Estimates, from a fitted model

Er2Te4Se11's room-temperature ML-estimated elastic modulus is 39.6 GPa.